A fitted model's guesses for real and hypothetical materials (not simulated directly):

Na2SrCaSb2 (space group P-3m1) was studied in ML-r²SCAN+rVV10, where its Poisson ratio equals 0.217. Within ML-DFT (r2SCAN), Mg3Si4 (space group Immm) is found to have a Poisson ratio of 0.322. Y3Al3Cu26 (space group P222) was studied in ML-DFT (r2SCAN), where its Poisson ratio equals 0.336. Zn2MgGeSe4 (space group I-42m) was studied in ML-DFT (r2SCAN), where its Poisson ratio equals 0.372. Sc3HAl3Ge2 (space group P-62m) was studied in ML-DFT (r2SCAN), where its Poisson ratio equals 0.238. Ca4ZnInGa4Pd (space group I4/mmm) was studied in ML-DFT (r2SCAN), where its Poisson ratio equals 0.251. YPdRh3 (space group I4mm) was studied in ML-DFT (r2SCAN), where its Poisson ratio equals 0.334. Within ML-DFT (r2SCAN), BaPO3 (space group P1) is found to have a Poisson ratio of 0.314. Within ML-DFT (r2SCAN), SrAuLiIn (space group P-3m1) is found to have a Poisson ratio of 0.306. Within ML-DFT (r2SCAN), NpCu2Si2 (space group I4/mmm) is found to have a Poisson ratio of 0.231. Within ML-DFT (r2SCAN), CaPd2Ag (space group P4/mmm) is found to have a Poisson ratio of 0.325. V4Mo4Se11O11 (space group P21/m) was studied in ML-DFT (r2SCAN), where its Poisson ratio equals 0.277. Ta26MnCo6Os3 (space group P-43n) was studied in ML-DFT (r2SCAN), where its Poisson ratio equals 0.301. GaLaPt6 (space group P4mm) was studied in ML-DFT (r2SCAN), where its Poisson ratio equals 0.362. Within ML-DFT (r2SCAN), Y2Ni2Pd (space group P4/mbm) is found to have a Poisson ratio of 0.365. Within ML-DFT (r2SCAN), NaHf32Mg7Ga16Ag8 (space group P4/mmm) is found to have a Poisson ratio of 0.290.